Throughout this document, values are a machine-learned model's estimates of what the named functional would produce, not calculations or measurements. Some random noise has been added.

The surrogate HSE06 prediction for the pair stabilization energy (energy saved by combining two neutral defects into a neutral complex) of Y at a site normally held by Ga and a single Sb atom replacing O on neighbouring sites in crystalline InGaZnO4, with Ga and Zn ordered in rows is -0.27 eV.
In the case of the Zn-on-Si substitution and a single N vacancy in adjacent positions in the orthorhombic Si2N2O lattice, the neutral-pair binding energy (positive when the pair is more stable than its separate neutral parts) from surrogate HSE06 is 3.46 eV.
The surrogate HSE06 defect-pair binding energy for the 1NN complex of the V_Mo defect with an adsorbed Sc atom in monolayer MoTe2 (remark: all defects neutral) is 4.1 eV.
The surrogate HSE06 pair binding energy (energy of the isolated neutral defects minus that of the neutral pair) for the nearest-neighbour pair of F substituting for N and an extra Mn atom between lattice sites in bulk hexagonal BN is about 3.3 eV.
If surrogate HSE06 is used for a complex of S occupying one Se site and an adsorbed W atom at nearest-neighbour separation in monolayer MoSe2, the resulting pair binding energy (neutral charge states, negative if unbound) is -1.3 eV.
When a complex of a single C atom replacing Se and Ge on the Zn sublattice at nearest-neighbour separation in ZnSe is treated with surrogate HSE06, the neutral-pair binding energy is about 4.5 eV.
Within the surrogate HSE06 approximation, the neutral-state binding energy for one Ge atom in place of a host Sn atom as a nearest neighbour of a single Mn interstitial in SnO (P4/nmm) takes the value about -0.26 eV.
The entry for the nearest-neighbour pair of one Ag atom in place of a host Be atom and the As-on-O substitution in wurtzite BeO records the surrogate HSE06 pairing energy (isolated neutral defects minus neutral pair, positive if bound) as about 2.1 eV.
In this work, the binding energy (neutral pair relative to its separate neutral parts, positive if bound) for one Ta atom adsorbed on the sheet paired with the V_Se defect at nearest-neighbour distance in monolayer MoSe2 at the surrogate HSE06 level is about 2.4 eV.
Evaluating the binding energy (energy released when two neutral defects form a neutral pair) for one Mo atom in place of a host B atom in the first coordination shell of one C atom in place of a host As atom in zinc-blende BAs with surrogate HSE06 gives 2.3 eV.
The value we adopt for the surrogate HSE06 pair binding energy (neutral charge states, negative if unbound) of the first-neighbour pair formed by a single S atom replacing N and interstitial Zn in β-Si3N4 is 0.8 eV.
For reference, the surrogate HSE06 binding energy (neutral pair relative to its separate neutral parts, positive if bound) for the first-neighbour pair formed by Au on the Zn sublattice and the Sc_i defect in ZnO is 4.3 eV.
Here the binding energy (neutral pair relative to its separate neutral parts, positive if bound) for the Cl_i defect paired with one Au atom in an interstitial position at nearest-neighbour distance in bixbyite In2O3 is given by surrogate HSE06 as about 1.1 eV.
The surrogate HSE06 number for the pair binding strength (energy by which the neutral pair lies below its separate neutral constituents) of a single Te atom replacing S paired with the As_S substitutional defect at nearest-neighbour distance in ZnS is about 0.74 eV.
Using surrogate HSE06, we find that the pair stabilization energy (energy saved by combining two neutral defects into a neutral complex) for a defect pair in zinc-blende GaAs with interstitial N next to Zr substituting for Ga is about 2.96 eV.
